Approximate values: calculated results with some random noise added.

This section concerns the complex formed by Hf-site Ba and O-site F (Ba_Hf–F_O) in monoclinic HfO₂ (P2₁/c), whose metastable charge-state transition level (2-/3-) under the CBM in approximate HSE06 is about 0.0 eV.
With approximate PBE0, the charge-state transition level (0/2-) referenced to the VBM for O on F's site next to interstitial H in CaF2 (Fm-3m) is about 8.01 eV.
The table lists the approximate HSE06 charge-state transition level (2+/+) referenced to the VBM for Sn on Hf's site next to interstitial Cu in monoclinic HfO2 (P21/c) as about 2.4 eV.
As for Sc-site Al (Al_Sc) in cubic Sc₂O₃, the charge-state transition level (+/0) referenced to the VBM with approximate PBE0 comes out at about 1.2 eV.
For a system consisting of the Ba₀.₅Ca₀.₅ZrO₃/BaZrO₃ heterojunction (substrate: Ba₀.₅Ca₀.₅ZrO₃(001)) (remark: this method failed a lab check: barrier for electrons), the approximate dielectric-dependent hybrid+SOC conduction band offset Ec(second layer) − Ec(first layer) is about -0.1 eV.
For the complex formed by Ge-site Ga and Ge-site Si (Ga_Ge–Si_Ge) in rutile GeO₂ (P4₂/mnm), the E_bind for Ga_Ge (q = 0) + Si_Ge (q = 0) → (Ga_Ge-Si_Ge) (q = 0) (positive means attraction) expected from approximate HSE06 is about -0.06 eV.
Density functional theory with approximate r2SCAN puts the relative energy of the interface interstitial (main interface site as zero) for the copper interstitial at the interface between In₀.₅Ga₀.₅As and the InP(001) substrate (1.43×10¹⁴/cm²) at about -0.06 eV.
For interstitial Ag (Agᵢ) diffusion in Si₂N₂O (Cmc2₁, orthorhombic, q=+1), we find the approximate HSE06 migration energy (Em) parallel to [0 0 1] to be about 0.18 eV.
Approximate HSE06 E_bind for neutral pair from neutral constituents (positive means attraction) for Mg on Ga's site next to Zn on Ga's site in wurtzite GaN (P63mc): 1.15 eV.
